Surrogate-model predictions

P-31c Ti₃O (10-10) on Fm-3m Be₂C (111) / estimated r²SCAN+rVV10 (remark: this method failed a lab check: work of separation) / work of separation 2.3 J/m²
Pm-3m VRh3(111) on P-3m1 HfTe2(0001) / estimated r²SCAN+rVV10 / work of separation 1.3 J/m²
P6₂22 TaGe₂ (0001) on Fm-3m Cu (100) / estimated r²SCAN+rVV10 / work of separation 3.2 J/m²
Cd (0001)/rutile-type TiO₂ (101) / estimated r²SCAN+rVV10 (remark: this method failed a lab check: a work of adhesion's change between two substrates) / work of separation 0.6 J/m²
Cmcm ScSi (010) on P6₃/mmc MnSb (10-10) / estimated r²SCAN+rVV10 / work of separation 1.6 J/m²
Pnma SrZrO₃ (001) on Fm-3m PbF₂ (110) / estimated r²SCAN+rVV10 / work of separation 1.2 J/m²
R3m MoS₂ (0001) on I-42d CuInS₂ (101) / estimated r²SCAN+rVV10 / work of separation 0.3 J/m²
I-42d AgAlTe2(101) on R-3m KErTe2(0001) / estimated r²SCAN+rVV10 / work of separation 0.3 J/m²